Crystal	Space group	Method	High-frequency dielectric constant
Rb2CdSn2S4	No. 45	ML-r2SCAN meta-GGA	5.56